Properties predicted by machine learning for materials that may not exist

When MoP2O7 (P21/c) is calculated with ML-r2SCAN+U and PBEsol+U, the high-frequency relative permittivity is 3.36.
We ran ML-r2SCAN on the yttrium magnesium selenide Y$_{2}$MgSe$_{4}$ (C2/m) and found that its high-frequency relative permittivity is 6.16.
We ran ML-HSE06 on NaPaP2 (P212121) and found that its high-frequency relative permittivity is 11.4.
When Au$_{2}$S$_{3}$ (digold trisulfide) (Fdd2) is calculated with ML-r2SCAN and HSE06, the high-frequency relative permittivity is 7.36.
We ran ML-r2SCAN on the barium calcium magnesium hydride BaCaMgH$_{6}$ (R3) and found that its r2SCAN-calculated ε$_{inf}$ is 3.91.
When Cu2ZnSnTe2S2 (Pmn21) is calculated with ML-r2SCANh, the high-frequency relative permittivity is 9.3.
We ran ML-r2SCAN on NaScSi2O6 (C2/c) and found that its high-frequency relative permittivity is 2.93.
We ran ML-HSE06 on RuRbTeO$_{6}$ (P$\bar{3}$1c) and found that its high-frequency relative permittivity is 3.92.
When TlNbRb$_{3}$K$_{4}$F$_{13}$ (I4/mmm) is calculated with ML-HSE06, the high-frequency relative permittivity is 2.05.
We ran ML-r2SCAN on KNaAuBi intermetallic (Ibam) and found that its r2SCAN-calculated ε$_{inf}$ is 11.2.
When VCsF6 (R-3) is calculated with ML-r2SCAN, the r2SCAN-calculated ε$_{inf}$ is 2.38.
When the magnesium thallium vanadium sulfide Mg$_{3}$Tl$_{6}$V$_{2}$S$_{14}$ (Fd$\bar{3}$m) is calculated with ML-r2SCAN, the high-frequency relative permittivity is 9.1.